Machine-learning estimates, not calculations

ZrO2 (P42/nmc), Ag migration by the interstitial mechanism, tetragonal, charge 0 | ML-estimated r2SCAN | migration barrier 1.37 eV